ML-r2SCAN meta-GGA gives CsRbBa2Np2O8 [Pna2_1] a shear modulus of 29.9 GPa. ML-r2SCAN meta-GGA gives TbYMn2Fe4C2 [Cmcm] a plasma frequency of 1.90 eV.